# Output of a DFT surrogate for materials that may not exist

ML-r²SCAN run on YCuSnSeS2 in I-4, #82 finished: electronic dielectric constant = 10.3
ML-r²SCAN run on Zr3Zn2Si2Te2O19 in P312, #149 finished: total (electronic + ionic) dielectric constant = 15.6
ML-r²SCAN run on Zr2Ge in Pnma, #62 finished: plasma energy = 2.56 eV
ML-r2SCAN+rVV10 run on SrGe2TePb2O8 in Imma, #74 finished: estimated energy band gap = 1.52 eV
ML-r²SCAN run on CaRhCo(0 1 0) slab in Cmcm, #63 finished: E_vac − EF = 2.55 eV
ML-r²SCAN run on Si2OS3(20-21) slab in P-31m, #162 finished: specific surface energy = 0.13 J m⁻²
an ML model of the study of a defect (r2SCAN, against HSE06's band edges) run on magnesium sulphate in I-4, #82, S self-interstitial (remark: further charges may be stable) finished: defect formation energy at mid-gap under the most favorable growth conditions = 4.56 eV
ML-r²SCAN run on PtCu2Au2 in C222, #21 finished: plasma energy = 6.06 eV
ML-r²SCAN run on Li3La12Ho8Ti2Al2Fe3 in P1 finished: formation energy from the elements = 0.01 eV/atom
ML-r2SCAN+rVV10 run on Y2Ti5Ni20P8 in I4/mmm, #139 finished: bulk modulus = 198 GPa
ML-r²SCAN run on a-Si0.53Y0.47O1.22N0.36 (remark: a learned potential made the glass) finished: estimated bandgap energy with band tails included = 3.68 eV
ML-r²SCAN run on ScCuAgGa in F-43m, #216 finished: bulk modulus = 110 GPa
ML-r²SCAN run on LiCaVO4 in Cmcm, (170) surface finished: ionization potential (IP) = 6.82 eV
ML-r²SCAN run on H impurity in Ti at T = 800 K finished: Gibbs energy of GB segregation = 0.01 eV
ML-HSE06 run on amorphous Se75Y21Sr4 oxide (remark: a learned potential made the glass) finished: estimated bandgap energy with band tails included = 4.47 eV
ML-r2SCAN on a learned potential's paths run on indium(III) arsenide in F-43m, #216, diffusion of interstitial In, ion charge: 3, path: the easiest finished: E_mig = 0.76 eV
ML-HSE06 run on Ba2TeO in R-3m, Te vacancy (remark: further charges may be stable) finished: E(+1/0) - E_VBM = 2.28 eV
ML-RPBE run on Gd2Fe9Ni3P7(12-31) slab in P-6, #174 finished: RPBE-calculated chlorine adsorption energy ΔE_Cl* = -1.83 eV
ML-r²SCAN run on crystalline Sb on ZrO2 (remark: a learned potential made the glass) finished: rigid work of separation = 0.25 J m⁻²
an ML model of a dielectric-dependent hybrid+SOC run on interface of BiAlO3 with CaTiO3 (substrate: LaAlO3(001)) (remark: this method failed a lab check) finished: Ec(CaTiO3) - Ec(BiAlO3) = 0.17 eV
ML-r2SCAN+rVV10 run on barium triselenide in P-421m, #113 (remark: without LO-TO splitting) finished: top zone-centre optical mode = 253 1/cm
ML-r2SCAN with HSE06 band edges run on HfPd3 deposited on Ga2AsSb(001) (remark: this method failed a lab check) finished: barrier height ΦBn = 0.18 eV
ML-r²SCAN run on Zn3NF3 in Pm-3m, #221, F–N antisite pair, charge: 0 finished: antisite pair formation energy (nearby sites) = 2.11 eV
ML-r2SCAN+rVV10 run on a-Hf0.43Ti0.35Zr0.22O0.78N0.81 (remark: a learned potential made the glass) finished: E = 158 GPa